Calculated results with some random noise added

quartz (SiO₂) (P3₂21), tin–oxygen defect pair (Sn_Si–Oᵢ) / approximate HSE06 / binding energy of the complex (Sn_Si⁰ + Oᵢ⁺¹ ⇌ (Sn_Si–Oᵢ)⁺¹, isolated defects minus complex): 0.78 eV